A fitted model's guesses for known or invented materials (not simulated directly):

When MoSi2-type Ni2Ta is calculated with ML-r2SCAN, the B0 is 236 GPa.

We ran ML-r2SCAN+U on Ti3Pd5Hg3O19 (P-1) and found that its B0 is 138 GPa.